Estimated by a model fitted to DFT

Compound & Symmetry & System & Functional & Remark & Result \\
\hline
monoclinic HfO2 & P21/c & lanthanum on the hafnium site next to a vacancy on the hafnium site & estimated HSE06 & shallow levels aren't counted & 0/-1 ionization level above the VBM 1.12 eV \\
alpha-quartz SiO2 & P3221 & K on Si's site next to interstitial Li & estimated HSE06 & shallow levels aren't counted & location of ε(-1/-2) above the valence band edge 3.6 eV \\